Surrogate-model predictions

- InGaZnO4 (P2/m), nearest-neighbour pair of an extra Fe atom between lattice sites and the Hf_In substitutional defect, an ordered alloy: estimated HSE06 (remark: shallow levels aren't counted) location of ε(+3/+2) above the valence band edge 1.39 eV
- β-Ga2O3, nearest-neighbor pair of interstitial Mn and S on the O site: ML-HSE06 (remark: shallow levels aren't counted) position of the +2/+1 level above the VBM 2.55 eV
- monoclinic HfO2, Sn on Hf's site next to interstitial K: estimated HSE06 (remark: shallow levels aren't counted) transition level below conduction band (+1/-1) 1.44 eV
- α-quartz SiO2, Ga_O substitution next to P in place of one Si atom: ML-estimated HSE06 (remark: shallow levels aren't counted) depth of the +1/0 level below the CBM 4.98 eV
- 4H-SiC (P63mc), nearest-neighbour pair of B substituting for C and one Li atom in an interstitial position: ML-HSE06 (remark: shallow levels aren't counted) energy of the +1/0 transition above the valence band top 0.2 eV
- wurtzite ZnO, Ge at a site normally held by Zn and an extra Co atom between lattice sites on neighbouring sites: ML-estimated HSE06 association energy for Ge_Zn(+2) + Co_i(+2) → Ge_Zn–Co_i(+4) -1.79 eV
- SiGe (F-43m), P migration by the interstitial mechanism, ordered zinc-blende, charge +3: ML-predicted r2SCAN migration enthalpy 1.35 eV
- diamond-cubic Ge, Ag_Ge-S_Ge complex: estimated HSE06 (remark: shallow levels aren't counted) transition level above valence band (+1/0) 0.15 eV